GaRuCoHf [F-43m] was studied in ML-GGA-PBEsol, where its shear modulus G equals 106 GPa.